Surrogate-model predictions

According to ML-HSE06 hybrid DFT, a nearest-neighbor Cl_{i}–C_{Si} pair in 4H-SiC has a binding energy ((C_{Si}–Cl_{i})^{-1} from C_{Si}^{0} + Cl_{i}^{-1}, energy cost of separating the pair) of 0.92 eV.
According to surrogate r2SCAN meta-GGA, Ga migration by the vacancy mechanism in BeO (P63mc) (wurtzite, on Be's site, paired with a vacancy of Be, charge -1) has a migration barrier of 1.99 eV.
According to ML-estimated HSE06 hybrid DFT, a nearest-neighbor F_{i}–P_{O} pair in alpha-quartz SiO2 has a binding energy ((P_{O}–F_{i})^{+4} from P_{O}^{+3} + F_{i}^{+1}, energy cost of separating the pair) of 3.98 eV.
At the estimated HSE06 hybrid DFT level, a nearest-neighbor N_{i}–Al_{Hf} pair in monoclinic HfO2 (P2_1/c) shows a binding energy (neutral defects, energy cost of separating the pair) of 3.05 eV.
At the surrogate HSE06 hybrid DFT level, In on Ga's site next to interstitial Na in zinc-blende GaAs (F-43m) shows a binding energy ((In_{Ga}–Na_{i})^{+1} from In_{Ga}^{0} + Na_{i}^{+1}, energy cost of separating the pair) of 0.04 eV.
At the ML-predicted r2SCAN meta-GGA level, V_{Mg}-mediated Ge_{Mg} diffusion in MgO (q = -2) shows a migration barrier of 2.25 eV.
At the ML-estimated HSE06 hybrid DFT level, a nearest-neighbor Mg_{Al}–Lu_{Al} pair in AlN shows a binding energy (neutral defects, energy cost of separating the pair) of 0.14 eV.
At the surrogate HSE06 hybrid DFT level, a vanadium interstitial defect complexed with N at the O position in corundum (Al2O3) (remark: shallow levels aren't counted) shows an acceptor ionization energy (-1/0) of 7.02 eV.